Approximate values: calculated results with some random noise added.

The short answer is that the approximate r2SCAN (VASP, relaxed) electron barrier height shift for the P-for-Ge substitution at plane 2, site 1 (4-fold coordinated by Ge) in a-Ni₀.₅₀Ge₀.₅₀-on-Ge contact sample 3 is -0.33 eV.
Result for the P-for-Si substitution at plane 5, site 1 (4-fold coordinated by Si) in a-Ti₀.₃₃Si₀.₆₇-on-Si contact sample 1, approximate r2SCAN (VASP, unrelaxed, k points: 4) level, electron barrier height shift: -1.0 eV.
The approximate r2SCAN (VASP, relaxed) value of the electron barrier height shift for As for Si in plane 4 (site 3, with 2 Ge and 2 Si as neighbours) at a contact of amorphous Ti0.50(Si,Ge)0.50 on Si0.5Ge0.5, wide sample 3 is -0.2 eV.
The approximate r2SCAN (Ansatz, unrelaxed) electron barrier height shift for Sb_Si at the a-Ti₀.₅₀Si₀.₅₀/Si contact (sample 23, plane 2, site 4, neighbours: 2 Ti, 3 Si) is -0.2 eV.
Approximate HSE06 + SOC electron barrier height shift for the P-on-Ge substitutional defect with 1 Ti and 3 Ge neighbours in the amorphous Ti₀.₅₀(Si,Ge)0.50 overlayer on Si₀.₅Ge₀.₅ (contact sample 11, site 3): about 0.02 eV.
The approximate r2SCAN (VASP, relaxed, k points: 6) result for the electron barrier height shift of substitutional Ga on Si site 1 (2 Ge and 2 Si neighbors) in layer 4 of the a-Ti₀.₆₂(Si,Ge)0.38/Si₀.₅Ge₀.₅ interface (sample 1) is 0.52 eV.
For a-Ti₀.₅₀Si₀.₅₀/Si contact sample 1 with interstitial Sb in the film (site 1, neighbors: 1 Ti, 8 Si), the electron barrier height shift expected from approximate HSE06 + SOC is 0.06 eV.
The approximate r2SCAN (VASP, relaxed) data give the electron barrier height shift for Ga for Si in plane 1 (site 1, with 2 Pt and 2 Si as neighbours) at a contact of amorphous Pt0.50Si0.50 on Si, sample 2 as 0.2 eV.
The approximate HSE06 + SOC number for the electron barrier height shift of In_Ge at the a-Ti₀.₅₀(Si,Ge)0.50/Si₀.₅Ge₀.₅ contact (plane 1, site 3, 2 Ge + 2 Si neighbours, sample 7) is about 0.45 eV.
For sample 10 of the interface between amorphous Ti₀.₅₀(Si,Ge)0.50 and the underlying Si₀.₅Ge₀.₅ with P-for-Ge substitution in the film (site 11, adjacent to 6 Ti and 2 Si), the approximate HSE06 (VASP, unrelaxed, k points: 2) electron barrier height shift is 0.05 eV.
With the approximate HSE06 + SOC functional, the electron barrier height shift for substitutional In at Ge site 15, coordinated by 5 Ti, 2 Ge and 2 Si, on the film side of the a-Ti₀.₅₀(Si,Ge)0.50/Si₀.₅Ge₀.₅ interface (wide sample 4) works out to -0.07 eV.
For a system consisting of the P-for-Si substitution at plane 1, site 1 (4-fold coordinated by Si) in a-Ti₀.₃₃Si₀.₆₇-on-Si contact sample 3, the approximate r2SCAN (Ansatz, unrelaxed, cells: 4) electron barrier height shift is -0.40 eV.
